{"compound": "ordered In0.5Ga0.5Sb", "space_group": "C2/m, #12", "system": "(100) facet", "method": "ML-r²SCAN+rVV10", "surface energy per unit area [J/m^2]": 0.38}
{"compound": "Mg2Y11TeS6", "space_group": "P42/mmc, #131", "system": "(101) facet", "method": "ML-r²SCAN+rVV10", "surface energy per unit area [J/m^2]": 1.05}
{"compound": "ordered ScIn0.5Al0.5", "space_group": "I4/mmm, #139", "system": "(105) facet", "method": "ML-DFT-r2SCAN", "surface energy per unit area [J/m^2]": 1.27}
{"compound": "Zn4PdY", "space_group": "F-43m, #216", "system": "(110) facet", "method": "ML-DFT-r2SCAN", "surface energy per unit area [J/m^2]": 1.34}
{"compound": "MnCr2O4 (manganese(II) chromite)", "space_group": "R-3, #148", "system": "(14-50) facet", "method": "ML-r²SCAN+U", "surface energy per unit area [J/m^2]": 1.63}
{"compound": "AuSe4Te2Cl2", "space_group": "Pmma, #51", "system": "(010) facet", "method": "ML-r²SCAN+rVV10", "surface energy per unit area [J/m^2]": 0.20}
{"compound": "Ti3Y2O", "space_group": "P-6m2", "system": "(21-30) surface", "method": "ML-DFT-r2SCAN", "surface energy per unit area [J/m^2]": 1.42}
{"compound": "LiSiC2", "space_group": "P1, #1", "system": "(011) facet", "method": "ML-DFT-r2SCAN", "surface energy per unit area [J/m^2]": 1.10}